Approximate values from a learned model for possibly hypothetical materials (not simulated directly).

1. BaZnSnSe4 (space group Ama2, #40): ML-r²SCAN electronic permittivity 5.74
2. Bi2AsP (space group R3m), (0001) surface: ML-r2SCAN+rVV10 work function 4.07 eV
3. SrSi7As10 (space group Pc), at 300 K: ML-r²SCAN isotopically pure lattice thermal conductivity 0.88 W/(m K)
4. W18Se35S (space group P3m1, #156): ML-r2SCAN+rVV10 electron effective mass 0.79 electron masses
5. Hf14Zr7Sc2TiB48 (space group P4/nmm, #129), point defect Vac_Hf (q = 0), Hf-rich conditions: ML-r²SCAN formation energy 4.19 eV
6. YbSbO3 (space group R3c, #161), point defect Ca_i: an ML model of the study of a defect (r2SCAN, against HSE06's band edges) (remark: further charges may be stable) defect's formation energy in mid-gap, under the growth that favours it 3.20 eV
7. trigonal Hf2N2S(0001) with an A15 Cr3Si(111) overlayer: ML-r2SCAN+rVV10 (remark: this method failed a lab check) work of separation 2.91 J/m²
8. a-Ag28Te56Se16: ML-r2SCAN+rVV10 (remark: a learned potential made the glass) density 6.69 g/cm³